# Neural-network predictions for possibly hypothetical materials

GeSi₇ (P4̄3m), Ga_Ge center by ML-DFT-HSE06 (remark: further charges may be stable) => (-/0) CTL above the VBM 0.04 eV
scandium aluminum boride (ScAlB₃) (Cmcm), (010) surface plane by ML-RPBE => OH adsorption energy using the revised PBE functional of Hammer, Hansen and Nørskov -1.53 eV